Calculated results with some random noise added

When N on the O sublattice with substitutional F on the O site as its nearest neighbour in HfO2 (space group Pca21) is calculated with approximate HSE06, the energy of the 0/-2 transition above the valence band top is 5.84 eV.
When an Al_Zr substitution paired with carbon at an oxygen site in monoclinic ZrO2 (space group P21/c) is calculated with approximate HSE06, the thermodynamic charge transition level (+3/+2) from the valence band is 3.6 eV.